Surrogate-model predictions

With estimated HSE06, we obtain for the silicon–magnesium complex (Si(O)–Mg(Zr)) in monoclinic ZrO₂ a binding energy (positive if they attract) (between neutral defects) of 5.23 eV.
With ML-HSE06, we obtain for the manganese–phosphorus complex (Mnᵢ–P(N)) in beta-Si₃N₄ (P6₃/m) a binding energy (positive if they attract) (P_N(+1) + Mn_i(+2) → P_N–Mn_i(+3)) of 0.59 eV.
Calculations on the iodine–arsenic complex (I(O)–As(O)) in rutile SnO₂ with surrogate HSE06 yield a binding energy (positive if they attract) (As_O(+5) + I_O(+1) → As_O–I_O(+6)) of -0.93 eV.
Calculations on the vacancy–vacancy complex (V(Ga)–V(Ga)) in wurtzite GaN with ML-HSE06 yield a binding energy (positive if they attract) (between neutral defects) of 1.22 eV.